monoclinic PtSe₂O₆ [P2₁/c], point defect Be_Pt
functional: ML-r2SCAN with HSE06 band edges
remark: further charges may be stable
transition level above valence band (0/-1): 1.06 eV

hexagonal GeP [P6₃/mmc], point defect Pᵢ
functional: ML-r2SCAN with HSE06 band edges
remark: further charges may be stable
transition level above valence band (0/-1): 0.26 eV

monoclinic PdP₂ [C2/c], point defect Sn_P
functional: ML-r2SCAN with HSE06 band edges
remark: further charges may be stable
transition level above valence band (0/-1): 0.07 eV

rhombohedral Ga₄ZnAs₄S [R3m], point defect Bi_As
functional: ML-HSE06
remark: further charges may be stable
transition level above valence band (0/-1): 1.17 eV

orthorhombic V₂NbCsO₈ [Pbam], point defect Zr_Nb
functional: ML-r2SCAN with HSE06 band edges
remark: further charges may be stable
transition level above valence band (0/-1): 1.30 eV

CsSbH2Cl8 [P-1], Sn on Sb's site
functional: ML-DD-RSH-CAM
remark: further charges may be stable
transition level above valence band (0/-1): 2.77 eV

Mg2Sn2AsP3 [C2], P vacancy
functional: ML-HSE06
remark: further charges may be stable
transition level above valence band (0/-1): 1.09 eV

orthorhombic BeSiN₂ [Pna2₁], point defect Pd_Be
functional: ML-HSE06
remark: further charges may be stable
transition level above valence band (0/-1): 3.47 eV

Mg3HgTe4 [P-43m], Li on Hg's site
functional: ML-r2SCAN+rVV10 with HSE06 band edges
remark: further charges may be stable
transition level above valence band (0/-1): 0.33 eV

pyrite-type SnN₂, point defect O_N
functional: ML-HSE06
remark: further charges may be stable
transition level above valence band (0/-1): 1.43 eV

cubic PbTe [Fm-3m], point defect Sn_Pb
functional: ML-r2SCAN+rVV10 with HSE06 band edges
remark: further charges may be stable
transition level above valence band (0/-1): 0.98 eV

orthorhombic perovskite HfSrO₃ [Pnma], point defect C_O
functional: ML-r2SCAN with HSE06 band edges
remark: further charges may be stable
transition level above valence band (0/-1): 3.29 eV

tetragonal GeS₂ [P4₂/nmc], point defect C_S
functional: ML-r2SCAN+rVV10 with HSE06 band edges
remark: further charges may be stable
transition level above valence band (0/-1): 1.50 eV

Ba8Al10O5(BO3)12 [P-1], N on O's site
functional: ML-r2SCAN with HSE06 band edges
remark: further charges may be stable
transition level above valence band (0/-1): 2.77 eV

trigonal CaSb₂O₆ [P-31m], point defect Li_Ca
functional: ML-r2SCAN with HSE06 band edges
remark: further charges may be stable
transition level above valence band (0/-1): 1.41 eV

Sc2GeO5 [Cmcm], P on O's site
functional: ML-HSE06
remark: further charges may be stable
transition level above valence band (0/-1): 3.22 eV

orthorhombic Bi₂O₅Se [Aem2], point defect N_O
functional: ML-HSE06
remark: further charges may be stable
transition level above valence band (0/-1): 1.05 eV

Ca2ZrO4 [Pbam], Sc on Zr's site
functional: ML-DD-RSH-CAM
remark: further charges may be stable
transition level above valence band (0/-1): 1.95 eV

rhombohedral NdTlS₂ [R-3m], point defect Mg_Nd
functional: ML-r2SCAN+rVV10 with HSE06 band edges
remark: further charges may be stable; 4f levels left out
transition level above valence band (0/-1): 0.00 eV

orthorhombic PbMgSe₂ [Pna2₁], point defect Pb_Se
functional: ML-DD-RSH-CAM
remark: further charges may be stable
transition level above valence band (0/-1): 2.03 eV

triclinic Ti₃Ca₂BaO₉ [P-1], point defect V_Ca
functional: ML-HSE06
remark: further charges may be stable
transition level above valence band (0/-1): 0.95 eV

monoclinic BAl₂Sb₃ [Cc], point defect Si_B
functional: ML-DD-RSH-CAM
remark: further charges may be stable
transition level above valence band (0/-1): 1.27 eV

LaTa3O9 [C2/m], W on Ta's site
functional: ML-DD-RSH-CAM
remark: further charges may be stable
transition level above valence band (0/-1): 4.56 eV

monoclinic Li₆HoY₃O₉ [P2₁/c], point defect V_Li
functional: ML-HSE06
remark: further charges may be stable; 4f levels left out
transition level above valence band (0/-1): 0.69 eV

Sc4SeS5 [C2/m], Mg on Sc's site
functional: ML-DD-RSH-CAM
remark: further charges may be stable
transition level above valence band (0/-1): 0.29 eV

orthorhombic YLaO₃ [Pnma], point defect Yᵢ
functional: ML-HSE06
remark: further charges may be stable
transition level above valence band (0/-1): 5.23 eV

MgAl2C2 [P-3m1], Ni on Mg's site
functional: ML-DD-RSH-CAM
remark: further charges may be stable
transition level above valence band (0/-1): 1.63 eV

Ge4TeS3 [P-1], S vacancy
functional: ML-HSE06
remark: further charges may be stable
transition level above valence band (0/-1): 0.73 eV

monoclinic LaAs₂ [P2₁/c], point defect C_As
functional: ML-r2SCAN+rVV10 with HSE06 band edges
remark: further charges may be stable
transition level above valence band (0/-1): 0.16 eV

Zn3FeTi4O12 [R3], Ga on Ti's site
functional: ML-HSE06
remark: further charges may be stable
transition level above valence band (0/-1): 0.59 eV

orthorhombic TaRhMg₄O₈ [Cmmm], point defect Cl_O
functional: ML-r2SCAN with HSE06 band edges
remark: further charges may be stable
transition level above valence band (0/-1): 3.13 eV

monoclinic GaZnBaF₇ [P2₁/c], point defect O_F
functional: ML-r2SCAN with HSE06 band edges
remark: further charges may be stable
transition level above valence band (0/-1): 3.17 eV